Approximate values from a learned model for possibly hypothetical materials (not simulated directly)

| compound | symmetry | method | result |
|---|---|---|---|
| Hf$_2$Zr$_{13}$Mn$_2$Ni$_{10}$ | P$\bar{1}$ | ML-r²SCAN | plasma frequency 1.8 eV |
| Yb5Pt3 | C2221 | ML-r²SCAN | plasma frequency 1.6 eV |
| CaY$_5$Mg$_6$ | Immm | ML-r²SCAN | plasma frequency 3.1 eV |
| ordered Ta$_{0.5}$Nb$_{0.5}$Mn | Fm$\bar{3}$m | ML-r²SCAN | plasma frequency 4.3 eV |
| ScFeRh$_4$Pt$_2$ | Pmn2$_1$ | ML-r²SCAN | plasma frequency 3.1 eV |
| LaY$_5$Ga$_8$ | P$\bar{3}$m1 | ML-r²SCAN, from the Fermi surface | mean plasma frequency 2.6 eV |
| Mg$_3$Al | Pm$\bar{3}$n | ML-r²SCAN | plasma frequency 6.2 eV |
| Ba$_3$Be$_2$Ge$_2$ | Immm | ML-r²SCAN | plasma frequency 2.1 eV |
| LaCoGe | P4/nmm | ML-r²SCAN | plasma frequency 1.9 eV |
| Nb$_2$AlNi$_2$C | P3 | ML-r²SCAN | plasma frequency 2.2 eV |
| Mo$_3$CuN | Cmcm | ML-r²SCAN | plasma frequency 4.0 eV |
| Ni$_3$Co$_2$Si$_3$ | R3m | ML-r²SCAN | plasma frequency 4.6 eV |